Estimates for ideal, clean interfaces

formula, functional, remark, work of separation [J m⁻²]
orthorhombic In4Se3(100)/orthorhombic BaTiO3(100) junction, ML-estimated r²SCAN+rVV10, -, 0.74
hexagonal Zr(10-10)/orthorhombic CdP2(110) junction, ML-estimated r²SCAN+rVV10, this method failed a lab check: work of separation, 2.77
Tl(0001)/Al-terminated LiAlO2(101) (γ-LiAlO2 structure) interface, ML-estimated r²SCAN+rVV10, this method failed a lab check: a work of adhesion's change between two substrates, 0.67
cubic K(100)/cubic Ni3Ge(100) junction, ML-estimated r²SCAN+rVV10, -, 1.28
tetragonal Cu2ZnGeS4(001)/orthorhombic GeAsSe(001) junction, ML-estimated r²SCAN+rVV10, -, 0.5
rhombohedral CuGaO2(01-12)/cubic GaP(110) junction, ML-estimated r²SCAN+rVV10, -, 0.51
P63/mmc NbSe2(0001) on P-6m2 TaN(11-20), ML-estimated r²SCAN+rVV10, -, 1.97
monoclinic AlNbO4(110)/cubic PbS(110) junction, ML-estimated r²SCAN+rVV10, -, 0.66
tetragonal YSi2(101)/tetragonal NbRu(101) junction, ML-estimated r²SCAN+rVV10, -, 3.51
cubic YPt2(110)/cubic Mg2Si(110) junction, ML-estimated r²SCAN+rVV10, this method failed a lab check: work of separation, 2.65
cubic Cu(111)/cubic Ir(111) junction, ML-estimated r²SCAN+rVV10, -, 4.25
P6322 Ni3N(0001) on P63/mmc SrAgP(0001), ML-estimated r²SCAN+rVV10, this method failed a lab check: work of separation, 2.5
hexagonal Sc2O2S(0001)/cubic LaP(100) junction, ML-estimated r²SCAN+rVV10, -, 0.73
P6/mmm NbB2(10-11) on Pnma ThSe2(101), ML-estimated r²SCAN+rVV10, this method failed a lab check: work of separation, 0.94
hexagonal TaB2(0001)/tetragonal CoPt(100) junction, ML-estimated r²SCAN+rVV10, -, 5.85
Pm-3m BaNbO3(100) on Cmce LaOS(111), ML-estimated r²SCAN+rVV10, this method failed a lab check: work of separation, 1.84
R-3 MgPdF6(01-12) on P42/mnm MgSb2O6(101), ML-estimated r²SCAN+rVV10, -, 0.75
cubic TmTl(110)/trigonal SrZn2As2(0001) junction, ML-estimated r²SCAN+rVV10, this method failed a lab check: work of separation, 1.55
hexagonal WN(10-10)/cubic Mg2GeO4(110) junction, ML-estimated r²SCAN+rVV10, this method failed a lab check: work of separation, 1.19
P4/mmm SrNb4O6(001) on P4/mmm CuAu(001), ML-estimated r²SCAN+rVV10, -, 1.75
rhombohedral Ni3S2(10-11)/tetragonal Cu2CdGeSe4(001) junction, ML-estimated r²SCAN+rVV10, this method failed a lab check: work of separation, 0.98
Hf(0001)/PdCoO2(01−12) (delafossite structure) interface, ML-estimated r²SCAN+rVV10, "this method has passed no lab check, and failed one on pairs that react", 4.26
cubic LaPb3(111)/cubic Ti3AlC(111) junction, ML-estimated r²SCAN+rVV10, -, 2.33
orthorhombic TaB(111)/hexagonal MnTe(0001) junction, ML-estimated r²SCAN+rVV10, this method failed a lab check: work of separation, 1.43